Estimated by a model fitted to DFT

ML-estimated HSE06 gives a complex of a Hf-site vacancy and Re at the Hf position in ferroelectric orthorhombic HfO2 an E_bind for Fermi level at the host's own trapped hole's level (isolated defects minus complex) of -0.32 eV.
surrogate HSE06 predicts that a complex of Zn at the Mg position and Sc at the Mg position in cubic MgO (space group Fm-3m) (remark: shallow levels aren't counted) has a (+/2+) CTL above the VBM of 0.53 eV.
ML-predicted HSE06 gives Hf on Zr's site next to interstitial Mn in monoclinic ZrO2 (space group P21/c) (remark: shallow levels aren't counted) a (3+/4+) CTL above the VBM of 1.27 eV.
surrogate HSE06 gives Be on Hf's site next to Ga on Hf's site in HfZrO4 (space group Pc) (an ordered alloy) an E_bind for neutral pair from neutral constituents (isolated defects minus complex) of 1.24 eV.
estimated HSE06 predicts that a complex of Ga on a lattice site and Al on a lattice site in c-Si has an E_bind for Al_Si (q = -1) + Ga_Si (q = -1) + h⁺ ⇌ (Al_Si-Ga_Si) (q = -1) (isolated defects minus complex) of 0.19 eV.
estimated HSE06 gives a complex of an interstitial H atom and Te at the O position in low quartz (SiO2) an E_bind for Fermi level in the middle of the gap (isolated defects minus complex) of 0.86 eV.
ML-HSE06 predicts that a complex of Ge at the In position and Fe at the In position in bixbyite In2O3 (remark: shallow levels aren't counted) has a (0/+) CTL above the VBM of 2.1 eV.
ML-HSE06 gives Mn on Ga's site next to interstitial N in beta-Ga2O3 (space group C2/m) (remark: shallow levels aren't counted) a (2+/3+) CTL above the VBM of 0.76 eV.